RuAuPd2 (space group Pmmn) / ML-DFT (r2SCAN) / estimated band gap 0.0 eV
Nb4Mn3Fe (space group Im-3m) / ML-DFT (r2SCAN) / estimated band gap 0.0 eV
GaCa2O3 (space group P4_22_12) / ML-DFT (r2SCAN) / estimated band gap 3.1 eV
Hf6U3CN6 (space group P-31c) / ML-DFT (LDA) / estimated band gap 0.0 eV